Surrogate-model predictions

With ML-estimated r²SCAN+rVV10, we obtain for P63/mcm Y5Si3(0001) on Fm-3m Na2Te(111) (remark: this method failed a lab check: work of separation) a work of separation of 0.93 J/m².

With ML-estimated r²SCAN+rVV10, we obtain for P4/mmm CuAu(110) on P6/mmm TiB2(0001) a work of separation of 4.59 J/m².

With ML-estimated r²SCAN+rVV10, we obtain for P63/mmc Mg(0001) on P6/mmm ScB2(11-20) a work of separation of 2.29 J/m².

Calculations on P63/mmc Nb4AlC3(0001) on Fd-3m Si(100) with ML-estimated r²SCAN+rVV10 (remark: this method failed a lab check: work of separation) yield a work of separation of 3.78 J/m².

Calculations on TaIr3(110) on perovskite calcium stannate (001) with ML-estimated r²SCAN+rVV10 (remark: this method failed a lab check: work of separation) yield a work of separation of 3.18 J/m².

Calculations on Fm-3m Ca(111) on P-3m1 Nd2O2Se(0001) with ML-estimated r²SCAN+rVV10 (remark: this method failed a lab check: work of separation) yield a work of separation of 1.51 J/m².

Calculations on CuAu(101) on MgSiN2(100) (β-NaFeO2 structure) with ML-estimated r²SCAN+rVV10 (remark: this method failed its lab check) yield a work of separation of 1.62 J/m².

Calculations on Fm-3m K2PtCl6(111) on Fm-3m Li2S(111) with ML-estimated r²SCAN+rVV10 yield a work of separation of 0.51 J/m².

Calculations on R-3m Ba2PCl(10-14) on P2/c GdTaO4(010) with ML-estimated r²SCAN+rVV10 yield a work of separation of 0.6 J/m².

Calculations on scandium trialuminide (100) on SrHg(110) with ML-estimated r²SCAN+rVV10 yield a work of separation of 1.76 J/m².

With ML-estimated r²SCAN+rVV10, we obtain for titanium carbide (100) on terbium monotelluride (100) a work of separation of 1.25 J/m².

With ML-estimated r²SCAN+rVV10, we obtain for CaAgP(10-10) on strontium hydride chloride (001) a work of separation of 0.53 J/m².

Calculations on P-62m Pd2Si(11-21) on I4/mmm KAgO(101) with ML-estimated r²SCAN+rVV10 (remark: this method failed a lab check: work of separation) yield a work of separation of 1.45 J/m².

Calculations on Pt2Si3(0001) on rhombohedral germanium telluride (11-20) with ML-estimated r²SCAN+rVV10 (remark: this method failed a lab check: work of separation) yield a work of separation of 1.42 J/m².

Calculations on tetraindium tritelluride (010) on manganese titanate (0001) with ML-estimated r²SCAN+rVV10 yield a work of separation of 0.62 J/m².

Calculations on tungsten disilicide (110) on Ti2AlN(0001) with ML-estimated r²SCAN+rVV10 yield a work of separation of 5.17 J/m².

With ML-estimated r²SCAN+rVV10, we obtain for platinum(100) on praseodymium hexaboride (111) a work of separation of 3.44 J/m².

Calculations on Zr2Ni(211) on YbHg(110) with ML-estimated r²SCAN+rVV10 yield a work of separation of 2.39 J/m².

With ML-estimated r²SCAN+rVV10, we obtain for chromium tetraboride (101) on strontium orthotitanate (001) (remark: this method failed a lab check: work of separation) a work of separation of 1.13 J/m².

Calculations on tantalum(100) on tantalum triselenide (10-1) with ML-estimated r²SCAN+rVV10 yield a work of separation of 2.62 J/m².

Calculations on F-43m AlAs(110) on Ibam SiS2(110) with ML-estimated r²SCAN+rVV10 yield a work of separation of 0.22 J/m².

With ML-estimated r²SCAN+rVV10, we obtain for the wurtzite-structured gallium nitride (11−20)–ruthenium aluminide (110) interface (remark: this method failed its lab check) a work of separation of 2.36 J/m².

With ML-estimated r²SCAN+rVV10, we obtain for PtSn2(110) on yttrium tantalate (11-1) (remark: this method failed a lab check: work of separation) a work of separation of 0.42 J/m².

Calculations on AgScSe2(10-10) on zinc oxide (0001)B with ML-estimated r²SCAN+rVV10 yield a work of separation of 0.97 J/m².